Machine-learning estimates, not calculations

We ran ML-r2SCAN+rVV10 on a triiron silicide (110) [Fm-3m]/lanthanum indate (100) [Pnma] stack (remark: this method failed a lab check: work of separation) and found that its work of separation is 2.41 J/m². We ran ML-r2SCAN+rVV10 on a dihafnium sulfide (0001) [P63/mmc]/copper indium diselenide (101) [I-42d] stack (remark: this method failed a lab check: work of separation) and found that its work of separation is 2.98 J/m². We ran ML-r2SCAN+rVV10 on P213 CoSi(110) on Im-3m Fe(110) and found that its work of separation is 3.91 J/m². When P4/mmm CuAu(101) on Fm-3m Cu(111) is calculated with ML-r2SCAN+rVV10, the work of separation is 3.1 J/m². We ran ML-r2SCAN+rVV10 on Fm-3m KI(100) on Pnma Sr2Si(100) and found that its work of separation is 0.45 J/m². When an actinium(111) [Fm-3m]/strontium zinc oxide (001) [Pnma] stack is calculated with ML-r2SCAN+rVV10 (remark: this method failed a lab check: work of separation), the work of separation is 1.48 J/m². When an InGaSb2(001) [P-4m2] [zincblende (100)]/silver chloride (100) [Fm-3m] stack is calculated with ML-r2SCAN+rVV10, the work of separation is 0.7 J/m². We ran ML-r2SCAN+rVV10 on a Cu3Al(100) [Pmmn]/iron monostannide (0001) [P6/mmm] stack and found that its work of separation is 3.39 J/m². When CuAu(101)/calcium tungstate (001) is calculated with ML-r2SCAN+rVV10 (remark: this method failed a lab check: a work of adhesion's change between two substrates), the work of separation is 0.43 J/m². When a tantalum arsenide (101) [I41md]/BaAg5(10-10) [P6/mmm] stack is calculated with ML-r2SCAN+rVV10, the work of separation is 2.02 J/m². We ran ML-r2SCAN+rVV10 on a titanium(10-10) [P63/mmc]/lanthanum oxyfluoride (001) [P4/nmm] stack (remark: this method failed a lab check: work of separation) and found that its work of separation is 1.56 J/m². When chromium(110)/calcium carbonate (10−14) is calculated with ML-r2SCAN+rVV10 (remark: this method failed a lab check: a work of adhesion's change between two substrates), the work of separation is 1.06 J/m². When a ThNi2(10-11) [P6/mmm]/Sr3BiN(100) [Pm-3m] stack is calculated with ML-r2SCAN+rVV10 (remark: this method failed a lab check: work of separation), the work of separation is 1.41 J/m². We ran ML-r2SCAN+rVV10 on a divanadium carbide (010) [Pbcn]/Nb4O5(100) [P42/nmc] stack and found that its work of separation is 4.55 J/m². When a dimolybdenum carbide (111) [Pbcn]/tantalum dioxide (110) [P42/mnm] stack is calculated with ML-r2SCAN+rVV10, the work of separation is 2.38 J/m². We ran ML-r2SCAN+rVV10 on molybdenum(110)/barium fluoride (111) (remark: this method failed a lab check: a work of adhesion's change between two substrates) and found that its work of separation is 0.67 J/m².